| compound | symmetry | theory | remark | highest zone-center phonon frequency [cm⁻¹] |
|---|---|---|---|---|
| Mg$_2$IrO$_4$ | I4/mmm, tetragonal | ML-r²SCAN+U | without LO-TO splitting | 697 |
| Ba$_3$Bi$_2$B$_2$S$_9$ | P$\bar{3}$1m, trigonal | ML-r²SCAN+rVV10 | without LO-TO splitting | 942 |
| BeSiN$_2$ | Pna2$_1$, orthorhombic | ML-hybrid DFT (HSE06) | without LO-TO splitting | 991 |
| Ca$_8$Fe$_7$BO$_{20}$ | Fmmm, orthorhombic | ML-r²SCAN+U | without LO-TO splitting | 963 |
| Cd$_4$Ni$_6$C$_{15}$O$_{40}$ | R3m, rhombohedral | ML-PBE0 | without LO-TO splitting | 1685 |
| Au$_4$SeO$_5$ | C2/c, monoclinic | ML-DFT (r2SCAN) | without LO-TO splitting | 725 |
| ZnTiTa2O8 | P2 | ML-DFT (r2SCAN) | without LO-TO splitting | 864 |
| NaLuBe$_2$H$_{12}$Ru$_2$ | P$\bar{1}$, triclinic | ML-DFT (r2SCAN) | without LO-TO splitting | 2366 |
| Na4MgTeO6 | C2 | ML-DFT (r2SCAN) | without LO-TO splitting | 630 |
| pyroxene SrMnGe$_2$O$_6$ | - | ML-r²SCAN+U | without LO-TO splitting | 830 |
| Ba$_2$NdNbO$_6$ | Pna2$_1$, orthorhombic | ML-DFT (r2SCAN) | without LO-TO splitting | 792 |
| K2LiTiAs2 | Ibam | ML-r²SCAN+rVV10 | without LO-TO splitting | 353 |